Surrogate-model predictions

ML-estimated HSE06 hybrid DFT run on C-type yttrium oxide, Be_Y-Vac_Y complex (remark: shallow levels aren't counted) finished: (−3/−4) thermodynamic transition level above the valence band edge = 2.43 eV
ML-estimated HSE06 hybrid DFT run on monoclinic zirconia (space group P2₁/c), Ba_Zr-Ca_Zr complex (remark: shallow levels aren't counted) finished: (0/−2) thermodynamic transition level above the valence band edge = 1.53 eV